Neither calculated nor measured, every value below is a machine-learned model's estimate of what the named method would find. Some random noise has been added.

Note that the estimated HSE06 E$_{bind}$ for neutral pair from neutral constituents (positive = bound) for Cr on Si's site next to Ni on Si's site in zinc-blende SiGe (F-43m, an ordered alloy) is 0.71 eV.
Based on estimated HSE06, the association energy (neutral pair from neutral constituents, positive means attraction) for As on Si's site next to interstitial Ag in zinc-blende SiGe (F-43m, an ordered alloy) is estimated at 0.4 eV.
Estimated HSE06 | an extra hafnium atom between lattice sites trapped by the dopant-decorated vacancy SV in diamond-cubic germanium | interstitial detachment energy (cost of moving the added interstitial far from the cluster, all species neutral) | about 3.7 eV
Turning to the dopant-decorated vacancy Te3V in diamond-cubic Ge (Fd-3m) after capturing a single niobium interstitial, the estimated HSE06 trapping energy (energy released when the neutral cluster binds one more neutral interstitial) amounts to 1.3 eV.
If you need the interstitial binding energy (relative to the existing neutral cluster and a distant neutral interstitial, positive if bound) for an extra molybdenum atom between lattice sites bound to a monovacancy with four In substituted in its first shell in diamond-cubic Ge (Fd-3m), estimated HSE06 gives 1.6 eV.
Here the interstitial detachment energy (cost of moving the added interstitial far from the cluster, all species neutral) for chromium at an interstitial site attached to a complex of one vacancy and three Zn on adjoining lattice sites in diamond cubic Si is given by estimated HSE06 as about 2.0 eV.
When the (Mg$_\text{Si}$–Cr$_\text{i}$) defect complex in diamond cubic Si (Fd$\bar{3}$m, no. 227) is treated with estimated HSE06, the pair binding energy (neutral pair from neutral constituents, positive means attraction) is 2.09 eV.
In the estimated HSE06 description of the (F_i–Nb_Ge) defect complex in diamond-cubic Ge (Fd-3m), the binding energy (positive if they attract) (between neutral defects) is 2.3 eV.
Using estimated HSE06, we find that the complex binding energy (isolated defects minus complex) for neutral defects for a Fe–Pt defect pair (Fe_Si–Pt_i) in silicon is about 2.01 eV.
Evaluating the binding energy E_b for neutral pair from neutral constituents (positive if bound) for the Ti-In pair (TiSi–InSi) in diamond cubic Si (Fd-3m) with estimated HSE06 gives -0.03 eV.
The interstitial detachment energy (cost of moving the added interstitial far from the cluster, all species neutral) for the defect in Si made by adding one nickel atom in an interstitial position to a vacancy decorated with one Se on adjacent substitutional sites, according to estimated HSE06, is 3.56 eV.
The short answer is that the estimated HSE06 binding energy (positive if they attract) (between neutral defects) for interstitial Ag paired with interstitial Nb (Agᵢ–Nbᵢ) in zinc-blende SiGe (atomically ordered alloy) is 0.4 eV.
